Crystal	Method	Predicted bandgap of the first layer [eV]
In₀.₈₁₂₅Al₀.₁₂₅Ga₀.₀₆₂₅As/In₀.₅Al₀.₅As₀.₉₃₇₅Sb₀.₀₆₂₅, pseudomorphic on In₀.₈₇₅Al₀.₁₂₅As(110)	ML-HSE06 + SOC	0.55